1. I4₁/a CaMoO₄(101) on top of P6₃/mmc YCuO₂(101̄0), fit 2: ML-r2SCAN+rVV10 (remark: this method failed a lab check) work of separation 0.81 J/m^2
2. P6̄m2 GaSe(0001) on top of Pnma SrHfO₃(010): ML-r2SCAN+rVV10 (remark: this method failed a lab check) work of separation 0.41 J/m^2
3. P3̄m1 TiS₂(0001) on top of Fm3̄m Rb₂S(111): ML-r2SCAN+rVV10 (remark: this method failed a lab check) work of separation 0.42 J/m^2
4. Pm3̄m FeCo(110) on top of P4̄m2 HgCdTe₂(100) [zincblende (110)]: ML-r2SCAN+rVV10 (remark: this method failed a lab check) work of separation 1.74 J/m^2